A fitted model's guesses for materials that may not exist (not simulated directly).

We ran ML-DFT (r2SCAN) on HfGa₃ deposited on H-terminated diamond(110) and found that its energy per unit interface area is 0.37 J/m².
We ran ML-DFT (r2SCAN) on NiSi deposited on H-terminated diamond(110) and found that its energy per unit interface area is 0.95 J/m².
When VPt2 on SiGe(001) is calculated with ML-DFT (r2SCAN), the energy per unit interface area is -0.18 J/m².
When Ti₃Pd₅ deposited on GaN(101̄0) is calculated with ML-DFT (r2SCAN), the energy per unit interface area is 0.45 J/m².